Estimated by a model fitted to DFT

- bixbyite Sc₂O₃ [Ia3̄], scandium-vacancy-assisted migration of scandium-site manganese, -2 charge state: ML-estimated DFT (r2SCAN) migration barrier 2.65 eV